Estimated by a model fitted to DFT

Pmc21 AlInN2(010) [wurtzite (10-10)] on P63mc ZnO(0001)A / ML-estimated r²SCAN+rVV10 / ideal work of separation: 2.41 J/m^2
Im-3m molybdenum (110)/R-3m NaTmS2 (0001) interface / ML-estimated r²SCAN+rVV10 (remark: this method failed a lab check: work of separation) / ideal work of separation: 1.07 J/m^2
Pnma NiSi(111) on I4/mmm SrGa4(112) / ML-estimated r²SCAN+rVV10 / ideal work of separation: 2.26 J/m^2
Pm-3n tungsten (111)/P-3m1 magnesium iodide (0001) interface / ML-estimated r²SCAN+rVV10 (remark: this method failed a lab check: work of separation) / ideal work of separation: 0.84 J/m^2